# Values estimated by a neural network for possibly hypothetical materials (not calculations)

Task: estimate the ML model of a dielectric-dependent hybrid + spin-orbit coupling result for the SrHf0.75Sn0.25O3/PbTiO3 heterojunction, pseudomorphic on SrHfO3(001) (remark: this method failed a lab check).
Answer: barrier height for electrons going from the first layer to the second layer -2.69 eV

Task: estimate the ML model of a dielectric-dependent hybrid + spin-orbit coupling result for the KTaO3/Na0.5Ag0.5TaO3 heterojunction, pseudomorphic on PbHfO3(001) (remark: this method failed a lab check).
Answer: barrier height for electrons going from the first layer to the second layer 0.19 eV

Task: estimate the ML model of a dielectric-dependent hybrid + spin-orbit coupling result for the CaSnO3/NaNbO3 heterojunction, pseudomorphic on NdScO3(001) (remark: this method failed a lab check).
Answer: barrier height for electrons going from the first layer to the second layer -0.75 eV

Task: estimate the ML model of a dielectric-dependent hybrid + spin-orbit coupling result for the KTaO3/PbHf0.25Ge0.75O3 heterojunction, pseudomorphic on SrTiO3(001) (remark: this method failed a lab check).
Answer: barrier height for electrons going from the first layer to the second layer 0.19 eV

Task: estimate the ML model of a dielectric-dependent hybrid + spin-orbit coupling result for the KTaO3/Ba0.5Pb0.5ZrO3 heterojunction, pseudomorphic on KTaO3(001) (remark: this method failed a lab check).
Answer: barrier height for electrons going from the first layer to the second layer 1.04 eV

Q: What does an ML model of a dielectric-dependent hybrid + spin-orbit coupling give for the β-Al0.25In0.5Ga1.25O3/β-Al1.5In0.25Ga0.25O3 heterojunction, pseudomorphic on β-Al0.5Ga1.5O3(001) (remark: this method failed a lab check)?
A: The barrier height for electrons going from the first layer to the second layer is 1.12 eV.

Task: estimate the ML model of a dielectric-dependent hybrid + spin-orbit coupling result for the Ca0.5Pb0.5Zr0.75Ti0.25O3/SrTi0.75Ge0.25O3 heterojunction, pseudomorphic on Ba0.5Pb0.5TiO3(001) (remark: this method failed a lab check).
Answer: barrier height for electrons going from the first layer to the second layer -0.78 eV

Q: What does an ML model of a dielectric-dependent hybrid + spin-orbit coupling give for the β-(Al0.375Ga0.625)2O3/β-(Al0.625Ga0.375)2O3 heterojunction, pseudomorphic on β-Ga2O3(001) (remark: this method failed a lab check)?
A: The barrier height for electrons going from the first layer to the second layer is 0.46 eV.

Task: estimate the ML model of a dielectric-dependent hybrid + spin-orbit coupling result for the BaZrO3/PbSn0.25Ti0.75O3 heterojunction, pseudomorphic on PbHfO3(001) (remark: this method failed a lab check).
Answer: barrier height for electrons going from the first layer to the second layer -1.64 eV

Task: estimate the ML model of a dielectric-dependent hybrid + spin-orbit coupling result for the Ba0.5Ca0.5TiO3/LaAlO3 heterojunction, pseudomorphic on YGaO3(001) (remark: this method failed a lab check).
Answer: barrier height for electrons going from the first layer to the second layer 1.94 eV

Q: What does an ML model of a dielectric-dependent hybrid + spin-orbit coupling give for the BaZr0.25Ti0.75O3/SrZrO3 heterojunction, pseudomorphic on Ca0.5Pb0.5HfO3(001) (remark: this method failed a lab check)?
A: The barrier height for electrons going from the first layer to the second layer is 1.90 eV.

Q: What does an ML model of a dielectric-dependent hybrid + spin-orbit coupling give for β-Al1.25In0.5Ga0.25O3/β-Al0.75In0.5Ga0.75O3 on β-Ga2O3(−201) (remark: this method failed a lab check)?
A: The barrier height for electrons going from the first layer to the second layer is -0.43 eV.

Task: estimate the ML model of a dielectric-dependent hybrid + spin-orbit coupling result for the LaSc0.75In0.25O3/KTa0.25Nb0.75O3 heterojunction, pseudomorphic on Ba0.5Pb0.5SnO3(001) (remark: this method failed a lab check).
Answer: barrier height for electrons going from the first layer to the second layer -3.24 eV

Q: What does an ML model of a dielectric-dependent hybrid + spin-orbit coupling give for the PbZrO3/KTa0.25Nb0.75O3 heterojunction, pseudomorphic on SrTiO3(001) (remark: this method failed a lab check)?
A: The barrier height for electrons going from the first layer to the second layer is -1.13 eV.

Q: What does an ML model of a dielectric-dependent hybrid + spin-orbit coupling give for the AgNbO3/LaScO3 heterojunction, pseudomorphic on SrTiO3(001) (remark: this method failed a lab check)?
A: The barrier height for electrons going from the first layer to the second layer is 3.20 eV.

Q: What does an ML model of a dielectric-dependent hybrid + spin-orbit coupling give for SrSnO3/Ba0.5Pb0.5ZrO3 on KSbO3(001) (remark: this method failed a lab check)?
A: The barrier height for electrons going from the first layer to the second layer is 0.68 eV.